ML-r2SCAN meta-GGA gives a dilute Ga solute in Al (Pm-3n) a heat of solution ΔH_sol from the pure element of 0.28 eV.
ML-r2SCAN meta-GGA gives a neutral Se vacancy in ScZr4Se4 (I4/m) (Se-rich) a ΔEf of 4.17 eV.
ML-HSE06 + SOC predicts that the Ge0.78125Si0.21875–AlP0.0625As0.9375 heterointerface (substrate: InP(001)) (remark: this method failed a lab check) has a VBM of Si0.21875Ge0.78125 relative to AlAs0.9375P0.0625 of 1.00 eV.
ML-r2SCAN meta-GGA gives YScMg12Li2O16 (No. 84) a high-frequency dielectric constant ε∞ (r2SCAN) of 3.27.